Surrogate-model predictions

θ-aluminum(III) oxide (C2/m), interstitial As (As(i)) diffusion, charge state +3 by ML-estimated r²SCAN -> migration barrier 1.41 eV